# Values estimated by a neural network for possibly hypothetical materials (not simulated directly)

1. amorphous hafnium silicate/crystalline W3HfN4 interface, with 7 interfacial O atoms per nm²: ML-r²SCAN (remark: a learned potential made the glass; this method failed a lab check) Φm,eff 5.3 eV
2. amorphous hafnium oxide/InTi interface: ML-r²SCAN (remark: a learned potential made the glass; this method failed a lab check) Φm,eff 3.7 eV